## Ca₂SF₂ [I4/mmm], (1 0 1) surface, from the bulk band edges
ML-HSE06 results
ionisation energy: 5.05 eV

## silicon [Pnnm], (0 0 1) surface, from the bulk band edges
ML-HSE06 results
ionisation energy: 5.07 eV

## lead sulfate [Pnma], (1 0 0) surface, from the bulk band edges
ML-r2SCAN+rVV10 results
ionisation energy: 7.42 eV

## CsKPtS₂ [Imm2], (0 1 0) surface, from the bulk band edges
ML-r2SCAN+rVV10 results
ionisation energy: 4.15 eV

## KNa2RhO3 [Pnma], (001) surface, from the bulk band edges
ML-HSE06 results
ionisation energy: 2.92 eV

## SrYScS₄ [P2/m], (1 1 1) surface, from the bulk band edges
ML-HSE06 results
ionisation energy: 5.69 eV

## La₃BeAlSe₇ [P6₃], (101̄0) surface, from the bulk band edges
ML-r²SCAN results
ionisation energy: 5.40 eV

## AgCrZrS₄ [Imma], (1 0 1) surface, from the bulk band edges
ML-r²SCAN results
ionisation energy: 4.84 eV

## Rb₃Y₂SbTe₆ [C2/m], (0 1 0) surface, from the bulk band edges
ML-r2SCAN+rVV10 results
ionisation energy: 4.50 eV

## Mg2BaZn2S5 [I-4m2], (001) surface, from the bulk band edges
ML-r2SCAN+rVV10 results
ionisation energy: 4.97 eV

## ZrV2O6 [I4/mmm], (001) surface, from the bulk band edges
ML-HSE06 results
ionisation energy: 7.19 eV

## barium selenide [Cmc2₁], (1 5 0) surface, from the bulk band edges
ML-r2SCAN+rVV10 results
ionisation energy: 4.40 eV

## Ca₄YSbO₈ [Cmmm], (1 3 0) surface, from the bulk band edges
ML-r²SCAN results
ionisation energy: 4.79 eV

## CuZn₂GaSe₄ [I4̄2m], (0 0 1) surface, from the bulk band edges
ML-r²SCAN results
ionisation energy: 4.93 eV

## MgHfN₂ [I4₁/amd], (0 0 1) surface, from the bulk band edges
ML-r²SCAN results
ionisation energy: 4.33 eV

## KCu2VO4 [Ama2], (010) surface, from the bulk band edges
ML-HSE06 results
ionisation energy: 5.18 eV